Machine-learning estimates for materials that may not exist (not simulated directly):

- Ca₈Zn₄Pb₅Si₃S₂₈ (P-1): ML-r²SCAN electron band mass 1.1 m₀
- CsLiSnS2 (C2/m): ML-r²SCAN+rVV10 electron band mass 0.5 m₀
- SrSc(OH)₂Br₂ (P3m1): ML-r²SCAN electron band mass 5 m₀
- HfZn4Ge3Se12 (Cmce): ML-r²SCAN+rVV10 electron band mass 0.5 m₀
- Ra₃Ga₁₀GeO₂₀ (C2/m): ML-r²SCAN electron band mass 0.3 m₀
- AlSnSe₃ (P-31m): ML-r²SCAN+rVV10 electron band mass 0.24 m₀
- NaSr₂Np₂TaBr₂O₅ (C2/c): ML-r²SCAN+rVV10 electron band mass 1.2 m₀
- RbCaZr2IO9 (R3m): ML-r²SCAN electron band mass 0.7 m₀
- FeSn₆O₆N₂H₆S₂F₆ (P-1): ML-r²SCAN+U+rVV10 electron band mass 1.8 m₀
- PtIn₆Ge₂O₉ (Fm-3m): ML-r²SCAN electron band mass 0.26 m₀
- Rb₂PdI₃F (Amm2): ML-r²SCAN+rVV10 electron band mass 0.7 m₀
- gadolinium hafnate (Cmc2₁): ML-r²SCAN electron band mass 4 m₀